Estimates from a network trained on simulations for materials that may not exist.

La5IrSe4 in P-6m2 by ML-r2SCAN → plasma frequency ω_p 2.01 eV
C4H20BaN4Te2 in Pmn21, neutral Te vacancy, Te-rich by ML-r2SCAN+rVV10 → energy of formation 1.28 eV
La3Se4 in I4/mmm by ML-r2SCAN → shear modulus of elasticity 28.3 GPa
Sr3LuAu4 in R-3m, (01-18) surface plane by ML-RPBE → DFT-RPBE adsorption energy E_ads of H -0.21 eV
RbErO2 in R-3m by ML-HSE06 (remark: 4f levels left out) → estimated bandgap 5.14 eV
TlCuPu2S4 in Cmcm by ML-r2SCAN (remark: without LO-TO splitting) → highest Γ-point phonon frequency 309 cm^-1
Y3MnInS7 in P63, (10-10) surface plane by ML-r2SCAN+rVV10 → valence band maximum below the vacuum level 5.49 eV
Ga4SiO8 in C2/m, Cl(O) by ML-r2SCAN with HSE06 band edges (remark: further charges may be stable) → trap level E_t − E_v (+1/0) 3.97 eV
amorphous SiO2/HfO2 with an oxide layer of 50% Sc and 50% Mg, at 10.9×10¹⁴ cations/cm² by ML-r2SCAN (remark: a learned potential made the glass; this method failed a lab check; the HfO2 is largely crystalline) → threshold voltage shift -0.258 V
rhombohedral RbDyO2 (10-11)/tetragonal ZnIn2Te4 (100) by ML-r2SCAN+rVV10 with HSE06 band edges (remark: 4f levels left out) → valence-band offset (film minus the substrate) -1.17 eV
Ga(010) on Mo2N(001) (anti-anatase structure) by ML-r2SCAN+rVV10 (remark: this method failed a lab check) → ideal work of separation (W_sep) 2.46 J m⁻²
In7GaP8 in F-43m by ML-HSE06 → ε_∞ 9.1
Mg6AgGa in I4/mmm, (103) surface plane by ML-r2SCAN → WF 3.79 eV
Rb3Tl3CaBr8 in R-3m by ML-HSE06 → estimated bandgap 4.43 eV
Ba2MnIn2O6 in C2/m, (10-1) surface plane by ML-r2SCAN → valence band maximum below the vacuum level 3.10 eV
C14H15NO6 in P-1 by ML-r2SCAN+U and HSE06 → static dielectric constant ε_0 4.16